an ML model of a dielectric-dependent hybrid + spin-orbit coupling predicts that the β-(Al0.25Ga0.75)2O3/β-(Al0.75In0.25)2O3 heterojunction, pseudomorphic on β-Al1.25In0.25Ga0.5O3(−201) (remark: this method failed a lab check) has an electron barrier from the first layer into the second of 0.62 eV.
an ML model of a dielectric-dependent hybrid + spin-orbit coupling gives the β-(Al0.75Ga0.25)2O3/β-AlGaO3 heterojunction, pseudomorphic on β-Ga2O3(001) (remark: this method failed a lab check) an electron barrier from the first layer into the second of -0.37 eV.
an ML model of a dielectric-dependent hybrid + spin-orbit coupling gives the β-(Al0.625Ga0.375)2O3/β-(In0.25Ga0.75)2O3 heterojunction, pseudomorphic on β-Ga2O3(−201) (remark: this method failed a lab check) an electron barrier from the first layer into the second of -1.24 eV.
an ML model of a dielectric-dependent hybrid + spin-orbit coupling gives the β-AlGaO3/β-Al0.25In0.25Ga1.5O3 heterojunction, pseudomorphic on β-Al1.5Ga0.5O3(010) (remark: this method failed a lab check) an electron barrier from the first layer into the second of -1.26 eV.
an ML model of a dielectric-dependent hybrid + spin-orbit coupling predicts that the La0.5Y0.5ScO3/SrSnO3 heterojunction, pseudomorphic on KNbO3(001) (remark: this method failed a lab check) has an electron barrier from the first layer into the second of -2.55 eV.
an ML model of a dielectric-dependent hybrid + spin-orbit coupling predicts that Sr0.5Pb0.5TiO3/PbTiO3 on Ba0.5Ca0.5ZrO3(001) (remark: this method failed a lab check) has an electron barrier from the first layer into the second of -0.11 eV.
an ML model of a dielectric-dependent hybrid + spin-orbit coupling gives the K0.5Na0.5Ta0.5Nb0.5O3/Ba0.5Pb0.5HfO3 heterojunction, pseudomorphic on PbZrO3(001) (remark: this method failed a lab check) an electron barrier from the first layer into the second of 1.46 eV.
an ML model of a dielectric-dependent hybrid + spin-orbit coupling gives LaAl0.25Sc0.75O3/AgTaO3 on SrTiO3(001) (remark: this method failed a lab check) an electron barrier from the first layer into the second of -2.51 eV.
an ML model of a dielectric-dependent hybrid + spin-orbit coupling predicts that the β-AlGaO3/β-Ga2O3 heterojunction, pseudomorphic on β-Al0.5Ga1.5O3(010) (remark: this method failed a lab check) has an electron barrier from the first layer into the second of -1.12 eV.
an ML model of a dielectric-dependent hybrid + spin-orbit coupling predicts that the β-Al1.25In0.25Ga0.5O3/β-AlIn0.5Ga0.5O3 heterojunction, pseudomorphic on β-Al0.75In0.25GaO3(010) (remark: this method failed a lab check) has an electron barrier from the first layer into the second of -0.72 eV.
an ML model of a dielectric-dependent hybrid + spin-orbit coupling gives the PbTiO3/InAlO3 heterojunction, pseudomorphic on NaTa0.5Sb0.5O3(001) (remark: this method failed a lab check) an electron barrier from the first layer into the second of 1.22 eV.
an ML model of a dielectric-dependent hybrid + spin-orbit coupling gives the AgTaO3/LaGaO3 heterojunction, pseudomorphic on NaSbO3(001) (remark: this method failed a lab check) an electron barrier from the first layer into the second of 1.84 eV.